1. CaZrV2O8 (I-4m2): ML-r²SCAN shifted to the HSE06 gap predicted absorption edge offset above Eg 0.431 eV